Surrogate-model predictions

cubic GaAs, Hᵢ-Ti(Ga) by surrogate HSE06 (remark: shallow levels aren't counted) => transition level below conduction band (+1/0) 0.96 eV
alpha-Al₂O₃, Niᵢ-Mnᵢ by ML-estimated HSE06 (remark: shallow levels aren't counted) => transition level below conduction band (+6/+5) 8.06 eV